Machine-learning estimates, not calculations

At the ML-r2SCAN+rVV10 level, the orthorhombic HfSi2(010)/cubic PdCu3(111) interface shows a work of separation of 3.42 J/m². According to ML-r2SCAN+rVV10, the tetragonal Mn2Au(001)/trigonal CaZn2As2(10-11) interface (remark: this method failed a lab check: work of separation) has a work of separation of 1.65 J/m². According to ML-r2SCAN+rVV10, Fd-3m CoCr2O4(111) on I-42d MgGeP2(100) has a work of separation of 1.7 J/m². According to ML-r2SCAN+rVV10, the tetragonal Y2BiO2(101)/orthorhombic PdSi(011) interface has a work of separation of 1.51 J/m². According to ML-r2SCAN+rVV10, the fcc Cu(111)/orthorhombic Rb2Se3(110) interface (remark: this method failed a lab check: work of separation) has a work of separation of 0.97 J/m². According to ML-r2SCAN+rVV10, the cubic Fe(111)/orthorhombic PtGe2(110) interface has a work of separation of 3.21 J/m². According to ML-r2SCAN+rVV10, the cubic CoSi2(111)/fcc Rh(111) interface has a work of separation of 4.51 J/m². At the ML-r2SCAN+rVV10 level, the rock-salt NdS(100)/orthorhombic InGaN2(100) [wurtzite (11-20)] interface (remark: this method failed a lab check: work of separation) shows a work of separation of 2.22 J/m². According to ML-r2SCAN+rVV10, P63/mmc Ti3AlC2(0001) on I-42m Cu2ZnSiTe4(103) (remark: this method failed a lab check: work of separation) has a work of separation of 2.92 J/m². According to ML-r2SCAN+rVV10, the cubic ZnS(100)/cubic Cu3NbS4(110) interface has a work of separation of 0.75 J/m². According to ML-r2SCAN+rVV10, the Pd(111)/TiAl-ended Ti3AlN(001) interface (remark: this method has passed no lab check, and failed one on pairs that react) has a work of separation of 4.57 J/m². At the ML-r2SCAN+rVV10 level, the cubic V3Sb(111)/cubic Na2S(111) interface (remark: this method failed a lab check: work of separation) shows a work of separation of 0.88 J/m².